Neural-network predictions for possibly hypothetical materials (not calculations)

Crystal; Symmetry; Case; Method; Remark; Result
PbTiO₃/KTa₀.₂₅Nb₀.₇₅O₃ heterostructure, (001) orientation, at the in-plane lattice constant of La₀.₅Y₀.₅Sc₀.₇₅Lu₀.₂₅O₃; -; -; an ML model of a dielectric-dependent hybrid with spin–orbit coupling; this method failed a lab check; VBM of the first layer relative to the second layer 0.94 eV
Y₄(Al₂S₆)₃; P1̄, #2; Cl at the S position (Cl_S); ML-r2SCAN+rVV10 with HSE06 band edges; further charges may be stable; ε(0/+1) − E_v 1.32 eV